Estimates, from a fitted model

# ML-estimated band gap [electron-volts]
SrAl3Tl3Te7 | 1.37
AlBiWO₆ (aluminum bismuth tungsten oxide) | 3.36
Rb₂LiVSe₄ (rubidium lithium vanadium selenide) | 1.66
HgSc₂Se₄ (mercury scandium selenide) | 1.01
Mn2Ga2Pb2O9 | 1.93
Nd₀.₀₅Ho₁.₉₅Ti₂O₇ (neodymium holmium titanium oxide) | 3.63
Mg₀.₉₇Ga₁.₉₈O₃.₇₂Se₀.₂₈ | 4.48
In₀.₂₈Ga₀.₇₂Sb (indium gallium antimonide) | 0.50
Xe₀.₂Te₀.₈ | 0.83
Cd₂CrCu₂Se₅ (cadmium chromium copper selenide) [C2/m] | 0.80
GaRuTaO6 | 1.56
Ba2HfCu2Se5 | 1.29
Y₂SnS₅ (yttrium tin sulfide) | 1.49
Cu₀.₆₆₅Ga₀.₆₃₅Ge₀.₃₂₄Sn₀.₀₃₆S₂ | 2.19
AgGa₀.₉₇Al₀.₀₃Se₂ (silver gallium aluminum selenide) | 1.81
PtS₁.₈₅O₀.₀₅ | 0.91
Al0.77In0.23As0.22Sb0.78 | 1.40
SrHf₀.₈₃Ti₀.₁₇O₃ (strontium hafnium titanium oxide) | 4.33
K₂NaErF₆ (potassium sodium erbium fluoride) | 9.96
Rb2Ge(PSe3)2 | 1.86
KBiTe₂ (potassium bismuth telluride) | 0.58
Zn₀.₇Cd₀.₃Be₂Te₃ (zinc cadmium beryllium telluride) | 2.66
CuInTeS | 1.17
Cs₃Sb₀.₃₈Bi₁.₆₂Cl₉ | 2.96
LiZn₂FeO₄ (lithium zinc iron oxide) | 2.57
ordered Hg₀.₂₅Zn₀.₇₅S | 2.41
Sr₆MgS₇ (strontium magnesium sulfide) | 4.06
In₂MgSe₀.₈S₃.₂ | 2.52
InAg₁.₇₅Sb₄.₈₈₇₅Ge₀.₈₆₂₅Se₁₁ | 1.11
Cs₄K₂Sr₆Sn₄Te₁₇ | 1.36
NaSi₃P₃ | 2.22
Rb₀.₀₀₄Cu₀.₀₀₆Bi₂TeSe₂ | 0.29